# Output of a DFT surrogate for real and hypothetical materials (not first-principles results)

## CoAl3O4F4 (Pmm2)
ML-r2SCAN+U results
paramagnetic Curie–Weiss temperature: -43 K

## CuZnPtO4 (Imma)
ML-r2SCAN+U results
paramagnetic Curie–Weiss temperature: -6 K